Estimates, from a fitted model

ML-estimated volume per atom [Å³]:
Na2MgMoTeN4: 17.2
Na3O5I: 13.4
Ca2HfSnO6: 12.6
FeH4Ru2C6Cl6Te8: 23
Rb2Fe2B2O7: 15.0
Ba3DyB3Se9: 27
Si8H4Co4Zr: 11.1
CeBe12VGeB3: 9.9